Output of a DFT surrogate for possibly hypothetical materials

With ML-r2SCAN, we obtain for Ca4MnFeWSbO12 [No. 105] a bulk elastic modulus of 152 GPa. Calculations on Y6Sc2Co4Ge8Ru3Rh [No. 2] with ML-r2SCAN yield a bulk elastic modulus of 116 GPa.